{"compound": "Al0.625Ga0.375Sb/Al0.1875Ga0.8125As on InAs(001)", "method": "ML-HSE06+SOC", "remark": "this method failed a lab check", "valence band offset ΔE_v (positive if lower in Al0.1875Ga0.8125As) [eV]": 0.14}
{"compound": "GaAs0.6875Sb0.3125/In0.5625Al0.4375As0.375Sb0.625 heterojunction on a (001) InP substrate", "method": "ML-HSE06+SOC", "remark": "this method failed a lab check", "valence band offset ΔE_v (positive if lower in In0.5625Al0.4375As0.375Sb0.625) [eV]": -0.18}
{"compound": "Ge/Si0.8125Ge0.1875 heterojunction on a (110) Ge substrate", "method": "ML-HSE06+SOC", "remark": "this method failed a lab check", "valence band offset ΔE_v (positive if lower in Si0.8125Ge0.1875) [eV]": 0.47}
{"compound": "Si0.09375Ge0.90625/Si0.96875Sn0.03125 heterojunction on a (110) In0.125Ga0.875As substrate", "method": "ML-HSE06+SOC", "remark": "this method failed a lab check", "valence band offset ΔE_v (positive if lower in Si0.96875Sn0.03125) [eV]": 0.48}
{"compound": "In0.375Ga0.625As/In0.1875Al0.8125As on InP(001)", "method": "ML-HSE06+SOC", "remark": "this method failed a lab check", "valence band offset ΔE_v (positive if lower in In0.1875Al0.8125As) [eV]": 0.38}
{"compound": "GaAs0.625Sb0.375/Zn0.3125Cd0.6875Se0.9375Te0.0625 on In0.75Al0.25As(001)", "method": "ML-HSE06+SOC", "remark": "this method failed a lab check", "valence band offset ΔE_v (positive if lower in Zn0.3125Cd0.6875Se0.9375Te0.0625) [eV]": 1.11}
{"compound": "In0.25Al0.1875Ga0.5625P/AlAs heterojunction on a (001) InP substrate", "method": "ML-HSE06+SOC", "remark": "this method failed a lab check", "valence band offset ΔE_v (positive if lower in AlAs) [eV]": 0.15}
{"compound": "Si0.59375Ge0.40625/Si0.75Ge0.25 on Al0.8125Ga0.1875P(001)", "method": "ML-HSE06+SOC", "remark": "this method failed a lab check", "valence band offset ΔE_v (positive if lower in Si0.75Ge0.25) [eV]": 0.17}